According to ML-r²SCAN+rVV10, I41/amd Sn(100) on Pm-3m RuAl(111) (remark: this method failed a lab check) has a work of separation of 3.68 J m⁻². According to ML-r²SCAN+rVV10, I4/mmm TiH2(112) on Fm-3m BaF2(111) (remark: this method failed a lab check) has a work of separation of 0.80 J m⁻². According to ML-r²SCAN+rVV10, R-3 NaBiO3(0001) on F-43m InP(110) (remark: this method failed a lab check) has a work of separation of 0.94 J m⁻². According to ML-r²SCAN+rVV10, tetragonal PbTiO₃(100)/BaTe(100) (remark: this method failed a lab check) has a work of separation of 0.74 J m⁻².